README: all listed values are machine-learned estimates of what the stated method would give and should not be cited as calculations or measurements. Some random noise has been added.

Note on Ru at an interstitial site sitting between the PtGe2 film and the Si (110) surface (remark: an idealized interface): segregation energy (dopant energy at the best interface site minus that inside the semiconductor) with ML-r²SCAN is -2.1 eV.
The value we adopt for the ML-r²SCAN energy of segregation (dopant at the optimal interface site minus dopant in the semiconductor) of interstitial Cu at the interface that SiGe (001) forms with a-Si0.6Ca0.4O1.16N0.29 (remark: an idealized interface; a learned potential made the glass) is about -1.2 eV.
For the Se-on-Si substitution in the interfacial region of BaGe/Si (001) (remark: an idealized interface), we find the ML-r²SCAN segregation energy (dopant energy at the best interface site minus that inside the semiconductor) to be about -2.4 eV.
The ML-r²SCAN value of the interface segregation energy (referenced to the dopant inside the semiconductor, negative if the best interface site attracts it) for one Te atom in place of a host Si atom at the buried interface of NbNi3 (relaxed from COD 1522733)-covered Si (111) (remark: an idealized interface) is -1.17 eV.
Using ML-r²SCAN, we find that the bulk-to-interface transfer energy (dopant energy at the best interface site minus that in the semiconductor) for an interface between HfNi2Si2 and Si (001) containing an interstitial C atom (remark: an idealized interface) is -2.8 eV.
Note on a substitutional Al atom at the junction of Ag and Ge (110) (remark: an idealized interface): segregation energy (minimum dopant energy over interface sites minus its energy within the semiconductor) with ML-r²SCAN is -0.5 eV.
The solute segregation energy (energy with the dopant at its preferred interface site less that with it in the semiconductor) for an interstitial Ag atom at the interface of Si (001) with an overlayer of VH2 (remark: an idealized interface), according to ML-r²SCAN, is -1.9 eV.
For reference, the ML-r²SCAN segregation energy (final minus initial energy as the dopant leaves the semiconductor interior for the best interface site) for an extra Co atom between lattice sites at the interface of Si (001) with an overlayer of K (remark: an idealized interface) is about -0.6 eV.
This section concerns a single B interstitial at an interface site in the a-Y0.6B0.4O1.5/Si (001) stack (remark: an idealized interface; a learned potential made the glass), whose interface segregation energy (lowest-energy interface site minus semiconductor bulk site) in ML-r²SCAN is about -1.2 eV.
The ML-r²SCAN result for the bulk-to-interface transfer energy (dopant energy at the best interface site minus that in the semiconductor) of the ScGa/SiGe (001) heterointerface hosting Sb substituting for Si (remark: an idealized interface) is 0.02 eV.
Going by ML-r²SCAN, the segregation energy (best interface site versus semiconductor bulk, negative values favour pile-up) for Bi occupying one Ge site at the junction of CaSi and Ge (001) (remark: an idealized interface) should be -0.9 eV.
